Approximate values from a learned model for possibly hypothetical materials

Crystal  Space group  Theory  Average energy of the polar longitudinal-optic modes [meV]
PbAl2S4  Cccm  ML-r²SCAN+rVV10 and r²SCAN  19.5
triclinic TaZnO3F  P-1  ML-r²SCAN  64.5
orthorhombic Li2Se2  Pbam  ML-r²SCAN+rVV10 and r²SCAN  34.3
monoclinic Ra2NBr  Cm  ML-r²SCAN  32.0
rhombohedral BP  R3m  ML-r²SCAN+rVV10 and r²SCAN  97.7
SrY2O4  Cmcm  ML-r²SCAN  63.7
orthorhombic MgN2H4  Pmn21  ML-r²SCAN  66.5
triclinic SnAg2BaSeS3  P1  ML-r²SCAN+rVV10 and r²SCAN  20.8